# Estimates from a network trained on simulations for real and hypothetical materials

Crystal & Symmetry & Functional & n$_{c}$(589 nm) \\
\hline
Fr2CdTe2 & Ibam & ML-r²SCAN shifted to the HSE06 gap & 2.49 \\
InBON & Pmc2$_{1}$, no. 26 & ML-r²SCAN shifted to the HSE06 gap & 2.53 \\